Estimated by a model fitted to DFT

Compound; Space group; System; Method; Remark; Result
AlN; P6₃mc, no. 186; Pt hopping between interstitial positions, wurtzite, +2 charge state; ML-predicted DFT (r2SCAN); -; migration barrier 1.65 eV
baddeleyite-type HfO₂; -; complex of Mn at the Hf position and Al at the Hf position; ML-predicted hybrid DFT (HSE06); -; E_bind (positive = bound) for Al(Hf)⁻ + Mn(Hf)²⁻ ⇌ (Al(Hf)–Mn(Hf))³⁻ -0.2 eV
Al₂O₃; R3̄c, no. 167; Ta hopping between interstitial positions, corundum, +3 charge state; estimated DFT (r2SCAN); -; migration barrier 3.35 eV
anatase (TiO₂); -; complex of Li in an interstitial position and Al at the Ti position; ML-hybrid DFT (HSE06); -; E_bind (positive = bound) for Al(Ti)⁰ + Liᵢ⁺ ⇌ (Al(Ti)–Liᵢ)⁺ 0.21 eV
YF3; Pnma; Cu migration by the interstitial mechanism, orthorhombic, charge 0; estimated DFT (r2SCAN); -; migration barrier 0.77 eV
quartz (SiO₂); P3₂21, no. 154; complex of C in an interstitial position and P at the O position; ML-predicted hybrid DFT (HSE06); -; E_bind (positive = bound) for P(O)⁺ + Cᵢ²⁺ ⇌ (P(O)–Cᵢ)³⁺ 0.86 eV
wurtzite GaN; P6₃mc, no. 186; complex of Cu in an interstitial position and Mg at the Ga position; estimated hybrid DFT (HSE06); -; E_bind (positive = bound) for Fermi level at the valence band maximum 1.3 eV
Si-I; -; complex of Cr in an interstitial position and Cl in an interstitial position; estimated hybrid DFT (HSE06); shallow levels aren't counted; E(2+/+) - E_VBM 0.28 eV